Estimated by a model fitted to DFT

- monoclinic HfO2 (P21/c), carbon atom occupying an oxygen site paired with cadmium substituting for hafnium: ML-estimated HSE06 (remark: shallow levels aren't counted) ε(+2/+1) above the valence band maximum 3.36 eV
- 3C-SiC (F-43m), carbon vacancy beside germanium on the silicon site: ML-predicted HSE06 binding energy for Ge_Si(0) + v_C(+1) → Ge_Si–v_C(+1) 0.48 eV